Calculated results with some random noise added

## 4H-SiC, Si occupying one C site directly beside Si occupying one C site
approximate HSE06 results
energy released by the reaction Si_C(0) + Si_C(+1) → Si_C–Si_C(+1): 0.84 eV

## monoclinic HfO2, Sn_Hf-W_Hf complex
approximate HSE06 results
fixed-charge binding energy (q = 0): 0.11 eV

## CdTe [F-43m], In on interstitial sites carrying total charge +1, zinc-blende
approximate r2SCAN results
migration barrier (in all three dimensions): 0.68 eV

## Cu2O [Pn-3m], migration of interstitial Br, cuprite, charge +1
approximate r2SCAN results
remark: The lowest form's or the saddle's largest moves, in the smaller cell and then in HSE06, add up to over 0.8 Å, so HSE06's value is less sure; At the lowest form the closed shell isn't the lowest electronic state; In r2SCAN, at the lowest form, the triplet lies only +0.01 eV from the closed shell before it relaxes, and no path was calculated in it
long-range migration barrier (in all three dimensions): 0.28 eV